Estimates, from a fitted model

ML-estimated band gap E_g [electron volts]
Li₂ZrW₃O₁₂, 4.04
Rb₅ReC₇N₂Cl₂, 3.25
Pd(SO₄)₂, 2.02
BaAgPrS₃, 2.45
In₀.₀₅Ga₀.₉₅N, 3.06
YbTi₂SbO₈, 3.62
CsK(GeSe₄)₂, 2.06
Li₄Zn(SiO₃)₂, 6.65
Fe₃MnO₁₀Pr₃, 1.69
Mg₀.₂₇Zn₀.₇₃SiN₂, 4.67
PbFe0.46Ni0.54O3, 1.24
RuSi₂, 0.83
BaNa₂Fe₄As₄, 0.30
Al₁.₉₂Ga₀.₀₈MgSe₄, 3.47
Fe₁.₉₇Ti₀.₀₃O₃, 2.18
Ba₂PtZrO₆, 2.46